Surrogate-model predictions

ML-r2SCAN+rVV10 run on Zr5Ge3(10-10) (P63/mcm)/silver oxide (110) (Pn-3m) interface (remark: this method failed a lab check: work of separation) finished: work of separation = 5.9 J/m²
ML-r2SCAN+rVV10 run on zirconium ditelluride (0001) (P-3m1)/germanium(111) (Fd-3m) interface (remark: this method failed a lab check: work of separation) finished: work of separation = 0.9 J/m²
ML-r2SCAN+rVV10 run on Cu(111) on LaOCl(001) (matlockite structure) (remark: this method failed a lab check: a work of adhesion's change between two substrates) finished: work of separation = 0.5 J/m²
ML-r2SCAN+rVV10 run on sodium(110) (Im-3m)/hafnium oxide (001) (P42/nmc) interface (remark: this method failed a lab check: work of separation) finished: work of separation = 0.9 J/m²
ML-r2SCAN+rVV10 run on MgCu2(110) (Fd-3m)/Pd3Sn(111) (Pm-3m) interface finished: work of separation = 2.7 J/m²
ML-r2SCAN+rVV10 run on cobalt digermanide (201) (Cmce)/molybdenum disulfide (0001) (P63/mmc) interface (remark: this method failed a lab check: work of separation) finished: work of separation = 0.7 J/m²
ML-r2SCAN+rVV10 run on potassium cuprate(III) (010) (Cmcm)/MgO2H2(0001) (P-3m1) interface finished: work of separation = 0.4 J/m²
ML-r2SCAN+rVV10 run on carbon(0001) (P63/mmc)/terbium arsenate (100) (I41/amd) interface (remark: this method failed a lab check: work of separation) finished: work of separation = 0.3 J/m²
ML-r2SCAN+rVV10 run on Im-3m Ta(111) on Fm-3m Ag(111) finished: work of separation = 2.7 J/m²
ML-r2SCAN+rVV10 run on RbLaS2(10-14) (R-3m)/carbon(110) (Fd-3m) interface finished: work of separation = 0.9 J/m²
ML-r2SCAN+rVV10 run on zirconium carbide (100) (Fm-3m)/TiGa3(112) (I4/mmm) interface finished: work of separation = 2.2 J/m²
ML-r2SCAN+rVV10 run on Pt3Ge(112) (I4/mcm)/tin sesquisulfide (101) (Pnma) interface (remark: this method failed a lab check: work of separation) finished: work of separation = 1.2 J/m²
ML-r2SCAN+rVV10 run on C-terminated Ti3AlC(001) with a palladium(001) overlayer (remark: this method has passed no lab check, and failed one on pairs that react) finished: work of separation = 4.1 J/m²
ML-r2SCAN+rVV10 run on tetrapalladium sulfide (100) (P-421c)/magnesium germanium nitride (010) (Pna21) interface (remark: this method failed a lab check: work of separation) finished: work of separation = 2.4 J/m²
ML-r2SCAN+rVV10 run on gold(111) (Fm-3m)/strontium disulfide (100) (I4/mcm) interface (remark: this method failed a lab check: work of separation) finished: work of separation = 1.1 J/m²
ML-r2SCAN+rVV10 run on P4/mmm FeNi(001) on P63/mmc MoTe2(0001) (remark: this method failed a lab check: work of separation) finished: work of separation = 1.2 J/m²
ML-r2SCAN+rVV10 run on TiAl(101) on YAlO3(010) (orthorhombic perovskite structure) (remark: this method failed a lab check: a work of adhesion's change between two substrates) finished: work of separation = 2.6 J/m²
ML-r2SCAN+rVV10 run on platinum digermanide (110) (Pnnm)/molybdenum trioxide (100) (Pnma) interface (remark: this method failed a lab check: work of separation) finished: work of separation = 0.6 J/m²
ML-r2SCAN+rVV10 run on barium magnesium tungstate (111) (Fm-3m)/neodymium orthoborate (011) (Pnma) interface finished: work of separation = 1.9 J/m²
ML-r2SCAN+rVV10 run on sodium hydride (100) (Fm-3m)/CaMg2Bi2(0001) (P-3m1) interface finished: work of separation = 0.6 J/m²
ML-r2SCAN+rVV10 run on lanthanum indate (001) with a calcium(001) overlayer (remark: this method failed a lab check: a work of adhesion's change between two substrates) finished: work of separation = 2.4 J/m²
ML-r2SCAN+rVV10 run on Cmcm TaB(111) on Cmce P(010) (remark: this method failed a lab check: work of separation) finished: work of separation = 1.9 J/m²
ML-r2SCAN+rVV10 run on lutetium(0001) (P63/mmc)/holmium monotelluride (100) (Fm-3m) interface finished: work of separation = 1.8 J/m²
ML-r2SCAN+rVV10 run on PrCd(100) (Pm-3m)/strontium telluride (100) (Fm-3m) interface (remark: this method failed a lab check: work of separation) finished: work of separation = 0.7 J/m²
ML-r2SCAN+rVV10 run on I41/amd Zr9S2(001) on I-42d SiO2(001) (remark: this method failed a lab check: work of separation) finished: work of separation = 3.3 J/m²
ML-r2SCAN+rVV10 run on C2/m NbAs2(001) on R-3m Sr2NI(10-11) (remark: this method failed a lab check: work of separation) finished: work of separation = 0.8 J/m²
ML-r2SCAN+rVV10 run on cobalt(111) (Fm-3m)/barium germanate (001) (P212121) interface (remark: this method failed a lab check: work of separation) finished: work of separation = 0.7 J/m²
ML-r2SCAN+rVV10 run on tungsten carbide (10-10) (P-6m2)/Nb3Se4(10-10) (P63/m) interface finished: work of separation = 2 J/m²
ML-r2SCAN+rVV10 run on Ti-terminated titanium aluminum carbide 312 (0001) with a strontium(001) overlayer (remark: this method has passed no lab check, and failed one on pairs that react) finished: work of separation = 1.6 J/m²
ML-r2SCAN+rVV10 run on tungsten(111) (Im-3m)/bismuth(0001) (R-3m) interface finished: work of separation = 2.2 J/m²
ML-r2SCAN+rVV10 run on indium monosulfide (100) (Pnnm)/tricalcium tungstate (10-1) (P21/c) interface finished: work of separation = 0.6 J/m²
ML-r2SCAN+rVV10 run on iron diarsenide (101) (Pnnm)/lead zirconate (001) (Pbam) interface finished: work of separation = 1.1 J/m²